{"formula": "Li7Ga3Se7", "sg": "P-1", "xc": "ML-r2SCAN+rVV10", "Young's modulus [GPa]": 48.4}